film of NiSb on SiGe(110) by ML-r2SCAN with HSE06 band edges (remark: this method failed a lab check) => electron barrier 0.73 eV